{"formula": "YPdPtP", "sg": "F-43m", "xc": "ML-r²SCAN", "unscreened plasma frequency [eV]": 3.63}
{"formula": "Nb3Au2", "sg": "I4/mmm", "xc": "ML-r²SCAN", "unscreened plasma frequency [eV]": 4.61}